Rough figures, taken from calculations and perturbed at random.

Q: What is the approximate r²SCAN with HSE06 band edges hole barrier for Hf3Si2 on diamond(110) (remark: this method failed its lab check)? A: 0.93 eV.
For the upper bound on the migration barrier (in all three dimensions) for vacancy-mediated tin diffusion on the hafnium sublattice in hafnium dioxide (P2₁/c, monoclinic, -4 charge state), the approximate r2SCAN value is about 3.3 eV.
The entry for a-Ti₀.₈B₀.₂O₁.₆₃N₀.₁₈ deposited on 1L-WS₂ (remark: a learned potential made the glass; this method failed its lab check) records the approximate r²SCAN with hybrid band edges electron barrier as 0.35 eV.
Note on a WSeTe/W₀.₇₅Mo₀.₂₅S₂ van der Waals heterostructure (remark: this method failed a lab check: barrier for holes): hole barrier from the lower sheet into the upper with approximate r²SCAN+rVV10 with HSE06 band edges is -1.2 eV.
Question: For diffusion of interstitial copper in ordered Hf₀.₅Zr₀.₅O₂ (Pc, ordered ferroelectric, +1 charge state), what is the upper bound on the migration barrier (within the (0 1 0) plane) in approximate r2SCAN? Answer: about 1.8 eV.
Checked the approximate r2SCAN binding energy (positive if they attract) (B_C(-1) + B_Si(-1) → B_C–B_Si(-2)) for B on C's site next to B on Si's site in 3C-SiC (F-43m) and got -0.23 eV.
For Se for Si in plane 3 (site 2, with 3 Ge and 1 Si as neighbours) at a contact of amorphous Ti0.50(Si,Ge)0.50 on Si0.5Ge0.5, wide sample 3, approximate HSE06 with spin–orbit coupling gives the segregation energy from the bulk as -1.2 eV.
For a system consisting of LaInO3/SrHfO3 on SrHfO3(001) (remark: this method failed a lab check: barrier for electrons), the approximate dielectric-dependent hybrid with spin–orbit coupling electron barrier from the first layer into the second is 0.85 eV.
The approximate r²SCAN+rVV10 with HSE06 band edges number for the hole barrier from the lower sheet into the upper of an InSe/WSeS van der Waals heterostructure (remark: this method failed a lab check: barrier for holes) is about 0.7 eV.
As for diffusion of interstitial silicon in gallium(III) antimonide (F-43m, zinc-blende, neutral), the migration barrier (in all three dimensions) with approximate r2SCAN comes out at about 0.1 eV.
As for TeO₂(100) grown on Ba₂ZnBi₂(010), the work of separation with approximate r²SCAN+rVV10 comes out at about 1.02 J/m².
Method: approximate r2SCAN; property: migration barrier (along [0 0 1]); structure: La migration by the interstitial mechanism in Si2N2O (Cmc21, orthorhombic, charge +3); value: about 1.7 eV.
